Estimated by a model fitted to DFT

CuAu-I ordered InGaAs2 (P-4m2), Zn on Ga's site next to interstitial Fe, an ordered alloy by ML-estimated HSE06 → binding energy of the complex (> 0 is attractive) for (Zn_Ga-Fe_i)^{0} formed from Zn_Ga^{-1} + Fe_i^{+1} 0.45 eV
zincblende ZnS, V_Zn-mediated Sn_Zn diffusion, net charge 0 by ML-estimated HSE06 → migration barrier 1.64 eV
wurtzite AlN, Zr_Al-P_Al associate by ML-HSE06 → binding energy of the complex (> 0 is attractive) for (P_Al-Zr_Al)^{+1} formed from P_Al^{0} + Zr_Al^{+1} 0.91 eV
orthorhombic Si2N2O, As_i migration, triply positive by ML-predicted r2SCAN → migration barrier 1 eV
4H-SiC (P63mc), O_i-Pd_C associate by surrogate HSE06 → binding energy of the complex (> 0 is attractive) for (Pd_C-O_i)^{0} formed from Pd_C^{0} + O_i^{0} 1.36 eV
wurtzite GaN, N_i-Sc_Ga associate by ML-estimated HSE06 (remark: shallow levels aren't counted) → E(+1/0) - E_VBM 1.69 eV
anatase TiO2, Al_i migration, singly positive by ML-predicted HSE06 → migration barrier 1.39 eV
rhombohedral LiTaO3, Al_i migration, singly positive by estimated HSE06 → migration barrier 1.58 eV
cubic InP (F-43m), Zr_In-Ga_P associate by ML-predicted HSE06 (remark: shallow levels aren't counted) → E(0/-1) - E_VBM 0.8 eV
α-quartz SiO2, Pd_i migration, doubly positive by ML-predicted r2SCAN → migration barrier 0.53 eV
antiferrodistortive SrTiO3, Y_Sr-Fe_Ti associate by ML-estimated HSE06 (remark: shallow levels aren't counted) → E(+1/0) - E_VBM 0.86 eV
ZnTe (F-43m), F migration by the vacancy mechanism, zinc-blende, on Te's site, paired with a vacancy of Te, charge +2 by ML-predicted r2SCAN → migration barrier 1.74 eV
zincblende GaSb, F_i migration, singly positive by estimated HSE06 → migration barrier 1.29 eV
rhombohedral LaAlO3 (R-3c), interstitial Cl next to interstitial Fe by ML-estimated HSE06 → binding energy of the complex (> 0 is attractive) for (Cl_i-Fe_i)^{-1} formed from Cl_i^{-1} + Fe_i^{0} 0.52 eV
ferroelectric orthorhombic HfO2, Sr_Hf-P_Hf associate by ML-predicted HSE06 → binding energy of the complex (> 0 is attractive) for (P_Hf-Sr_Hf)^{-5} formed from P_Hf^{-3} + Sr_Hf^{-2} -0.32 eV
cubic GaAs, F_i-Te_As associate by estimated HSE06 → binding energy of the complex (> 0 is attractive) for neutral pair from neutral constituents 1.69 eV
monoclinic ZrO2, Cu_i-Cl_O associate by surrogate HSE06 → binding energy of the complex (> 0 is attractive) for (Cl_O-Cu_i)^{+3} formed from Cl_O^{+1} + Cu_i^{+2} -0.13 eV
c-Si, Si_i-Cr_i associate by estimated HSE06 (remark: shallow levels aren't counted) → E(+1/0) - E_VBM 0.42 eV
diamond (C), Be_i-Pd_C associate by ML-HSE06 (remark: shallow levels aren't counted) → E(0/-1) - E_VBM 3.61 eV
bcc Ta, V_Ta-mediated La_Ta diffusion by ML-r2SCAN → migration barrier 1.25 eV
fluorite CeO2, Ga_Ce-Al_Ce associate by ML-estimated HSE06 (remark: shallow levels aren't counted) → E(+2/+1) - E_VBM 0.74 eV
2H-WSe2 (P63/mmc), C on W's site next to N on Se's site by ML-predicted HSE06 → binding energy of the complex (> 0 is attractive) for neutral pair from neutral constituents -0.21 eV
rutile GeO2, Ca_Ge-Al_Ge associate by ML-estimated HSE06 → binding energy of the complex (> 0 is attractive) for neutral pair from neutral constituents 0.98 eV
theta-Al2O3, Mn_i-Li_i associate by ML-predicted HSE06 → binding energy of the complex (> 0 is attractive) for (Li_i-Mn_i)^{+1} formed from Li_i^{+1} + Mn_i^{0} 0.29 eV